Calculated results with some random noise added

Compound  Space group  System  Method  Remark  Result
wurtzite AlN  P63mc  Li on Al's site next to Y on Al's site  approximate HSE  -  transition level above valence band (-1/-2) 2.31 eV
β-trisilicon tetranitride  -  Si-on-N antisite neighboring a Ti-for-Si substitution  approximate HSE  some electrons of Si_N–Ti_Si(-3) may be the host's own; some electrons of Si_N–Ti_Si(-4) may be the host's own; Si_N–Ti_Si(-4) may not be converged  transition level above valence band (-3/-4) 5.5 eV
4H-carborundum  #186  O-for-C substitution neighboring a Si-on-C antisite  approximate HSE  -  transition level above valence band (+2/0) 0.99 eV
quartz-type germanium oxide  -  Mg-for-Ge substitution  approximate HSE  -  transition level above valence band (-1/-2) 2.66 eV
diamond cubic elemental silicon  #227  substitutional Pt atom neighboring a substitutional Zn atom  approximate HSE  -  transition level above valence band (0/-1) 0.45 eV
hexagonal gallium(III) nitride  -  O-for-N substitution neighboring a native N interstitial  approximate HSE  the host may rearrange around O_N–N_i(+1)  transition level above valence band (+1/0) 0.97 eV
monoclinic hafnium dioxide  -  C-for-O substitution neighboring an interstitial H atom  approximate HSE  -  transition level above valence band (+3/+1) 2.63 eV
antiferrodistortive strontium titanium oxide  -  Sc-for-Ti substitution neighboring the Sr vacancy  approximate HSE  sensitive to the host's soft mode; the perfect host can distort, which the reference lacks; the host may rearrange around Sc_Ti–v_Sr(0)  transition level above valence band (0/-3) 0.48 eV
alpha-quartz silicon dioxide  -  As-for-Si substitution neighboring a C-for-O substitution  approximate HSE  As_Si–C_O can rearrange into a lower defect  transition level above valence band (0/-1) 5 eV
rock salt magnesia  -  Mg vacancy neighboring an interstitial H atom  approximate HSE  -  transition level above valence band (0/-1) 1.03 eV
cubic yttrium(III) oxide  #206  Ca-for-Y substitution neighboring the O vacancy  approximate HSE  -  transition level above valence band (0/-1) 4.76 eV
HfSiO4  I41/amd  Al on Si's site next to Al on Si's site  approximate HSE  the host may rearrange around Al_Si–Al_Si(+2); the host may rearrange around Al_Si–Al_Si(+1)  transition level above valence band (+2/+1) -0.27 eV
corundum (aluminium oxide)  -  Cl-for-O substitution neighboring the O vacancy  approximate HSE  -  transition level above valence band (+1/0) 6.95 eV
monoclinic zirconium oxide  -  N-for-O substitution neighboring an Y-for-Zr substitution  approximate HSE  -  transition level above valence band (+4/+3) 1.12 eV
diamond-cubic Ge  Fd-3m  N on Ge's site next to interstitial H  approximate HSE  N_Ge–H_i(-1) may not be converged  transition level above valence band (0/-1) 0.94 eV
BN  F-43m  Mg on B's site  approximate HSE  -  transition level above valence band (0/-1) 0.58 eV